Approximate values from a learned model for materials that may not exist (not first-principles results):

| Formula | Symmetry | Functional | Ionic permittivity |
|---|---|---|---|
| CuAgS | No. 63 | ML-r2SCAN meta-GGA | 3.92 |
| Be6HgGe3P2N12 | No. 148 | ML-r2SCAN meta-GGA | 6.0 |
| C4H6CoO6 | No. 14 | ML-r²SCAN+U+rVV10 and HSE06 | 1.66 |
| Ba2Ra2InSb2AuO12 | No. 14 | ML-r2SCAN meta-GGA | 14.1 |
| BaSiAg2Te3Se | No. 19 | ML-r²SCAN and PBEsol+U | 6.3 |
| Ca3CdS4 | No. 215 | ML-r2SCAN meta-GGA | 3.04 |
| RbBr | No. 221 | ML-r²SCAN and r²SCAN+rVV10 | 3.61 |
| ErBi2O4Br | P4/mmm | ML-r²SCAN and PBEsol+U | 18.0 |